Approximate values from a learned model for possibly hypothetical materials (not calculations).

| Crystal | Space group | Functional | Result |
|---|---|---|---|
| CuSc3 | Pm-3m, cubic | ML-r2SCAN | volume magnetization μ0M 0.196 T |
| CsFe3H6O14Se2 | R-3m, rhombohedral | ML-r2SCAN+U | B 43 GPa |